Ga3InRb2Si3O13 [P1, no. 1], calculated at 300 K
functional: ML-r2SCAN
lattice thermal conductivity in 100 nm grains: 1.12 W/(m K)

WCd2MnO6 [P42/mcm, no. 132], calculated at 300 K
functional: ML-r2SCAN
lattice thermal conductivity in 100 nm grains: 2.03 W/(m K)